Machine-learning estimates, not calculations

At the ML-HSE06 level, a nearest-neighbor pair of a phosphorus atom occupying a lanthanum site and barium in place of one lanthanum atom in rhombohedral LaAlO3 shows a charge-conserving binding energy for Ba_La(-1) + P_La(+2) → Ba_La–P_La(+1) of 0.59 eV.